Surrogate-model predictions

monoclinic tantalum diarsenide (10-1) on top of rock-salt thorium monoselenide (100) was studied in ML-predicted r2SCAN+rVV10, where its work of separation equals 1.62 J/m^2.
cubic niobium monoxide (100) on top of hexagonal KSnAs(10-10) was studied in ML-predicted r2SCAN+rVV10 (remark: this method failed a lab check: work of separation), where its work of separation equals 1.95 J/m^2.
cubic FeCo(110) on top of tetragonal tantalum tetratelluride (100) was studied in ML-predicted r2SCAN+rVV10, where its work of separation equals 1.39 J/m^2.
Within ML-predicted r2SCAN+rVV10, hexagonal rhenium(0001) on top of cubic ScPt(110) is found to have a work of separation of 3.46 J/m^2.
Within ML-predicted r2SCAN+rVV10, cubic nickel monoaluminide (110) on top of cubic lithium antimonide (110) (remark: this method failed a lab check: work of separation) is found to have a work of separation of 1.43 J/m^2.
Within ML-predicted r2SCAN+rVV10, tetragonal Cr5B3(001) on top of orthorhombic Sr2Sn(001) (remark: this method failed a lab check: work of separation) is found to have a work of separation of 2.11 J/m^2.
Within ML-predicted r2SCAN+rVV10, Re(0001) on Si-ended CoSi(111) (FeSi structure) (remark: this method has passed no lab check, and failed one on pairs that react) is found to have a work of separation of 4.32 J/m^2.
Within ML-predicted r2SCAN+rVV10, P4/nmm CuMnAs(001) on P-62m TaN(10-11) is found to have a work of separation of 2.71 J/m^2.
orthorhombic titanium digermanide (010) on top of orthorhombic lithium triborate (210) was studied in ML-predicted r2SCAN+rVV10 (remark: this method failed a lab check: work of separation), where its work of separation equals 0.72 J/m^2.
Within ML-predicted r2SCAN+rVV10, lithium metasilicate-type lithium metasilicate (100) covered by lead(001) (remark: this method failed a lab check: a work of adhesion's change between two substrates) is found to have a work of separation of 0.27 J/m^2.
trigonal tantalum hemicarbide (0001) on top of monoclinic molybdenum dioxide (10-1) was studied in ML-predicted r2SCAN+rVV10, where its work of separation equals 3.88 J/m^2.
Within ML-predicted r2SCAN+rVV10, cubic lead sulfide (110) on top of tetragonal AgLaOS(102) is found to have a work of separation of 0.75 J/m^2.